Estimates, from a fitted model

compound | ML-estimated low-frequency dielectric constant
Mg3(VS4)2 = 10
MnRu2O4 = 13
DyTa2InO8 = 19
MnPbO3 = 69
Sr2ZnBr2O2 = 11
Pnnm Ni3(BS3)2 = 10
Nd0.45Sr0.55MnN3 = 20
LuFO = 12
CaGeSnO5 = 15
Na5Gd2ReC4O17 = 10
Ba2DyNbCe0.0178Y0.0002O6.04 = 41
Ba2La0.036TaInS0.3027O5.7513 = 29
Be0.1Mg0.9O = 10
CeIr2O6 (C2/m, No. 12) = 19
CsNaCuSi4O10 (P-1, No. 2) = 5.8
Ba2YbNb0.8Ta0.2Ce0.018O6.036 = 34
Sb0.6Cl0.4 = 39
LiC2O2F = 4.7
SrNb1.8Sb0.2Bi2O9 = 68
Na2NiGeO4 = 6.9
CuSnGeO5 = 10
P-3c1 Mg4Sb2O9 = 9
Cs2Sr3Co3Pt3S10 = 11
GdZrTaO6 = 29